Surrogate-model predictions

{"compound": "Na4OI2 (001) (I4/mmm)/CuAlO2 (11-20) (R-3m)", "method": "ML-predicted r2SCAN+rVV10", "work of separation [J/m²]": 0.58}
{"compound": "CuFeO2 (01-12) (R-3m)/BaSnO3 (100) (Pm-3m)", "method": "ML-predicted r2SCAN+rVV10", "work of separation [J/m²]": 1.84}
{"compound": "MnSb (10-10) (P63/mmc)/B6P (10-11) (R-3m)", "method": "ML-predicted r2SCAN+rVV10", "remark": "this method failed a lab check: work of separation", "work of separation [J/m²]": 2.13}
{"compound": "TiTe2 (0001) (P-3m1)/CrSb (10-10) (P63/mmc)", "method": "ML-predicted r2SCAN+rVV10", "work of separation [J/m²]": 0.28}
{"compound": "Im-3m Fe(110) on P21 HfZrO4(10-2) [ferroelectric hafnia (210)]", "method": "ML-predicted r2SCAN+rVV10", "remark": "this method failed a lab check: work of separation", "work of separation [J/m²]": 1.54}
{"compound": "FeRh (110) (Pm-3m)/V3B2 (201) (P4/mbm)", "method": "ML-predicted r2SCAN+rVV10", "work of separation [J/m²]": 5.03}
{"compound": "I4/mmm TaNi2(110) on R-3m B(10-11)", "method": "ML-predicted r2SCAN+rVV10", "remark": "this method failed a lab check: work of separation", "work of separation [J/m²]": 4.76}
{"compound": "NiSi2 (111) (Fm-3m)/AuSn (0001) (P63/mmc)", "method": "ML-predicted r2SCAN+rVV10", "work of separation [J/m²]": 2.2}
{"compound": "NbRu (111) (P4/mmm)/SrAs (10-10) (P-62m)", "method": "ML-predicted r2SCAN+rVV10", "remark": "this method failed a lab check: work of separation", "work of separation [J/m²]": 2.37}
{"compound": "Fd-3m MgCu2(100) on Im-3m Cr(110)", "method": "ML-predicted r2SCAN+rVV10", "work of separation [J/m²]": 3.23}
{"compound": "Pnma IrSi(011) on R-3m Sr2NI(0001)", "method": "ML-predicted r2SCAN+rVV10", "remark": "this method failed a lab check: work of separation", "work of separation [J/m²]": 0.33}
{"compound": "YGe (111) (Cmcm)/Sb (0001) (R-3m)", "method": "ML-predicted r2SCAN+rVV10", "work of separation [J/m²]": 0.78}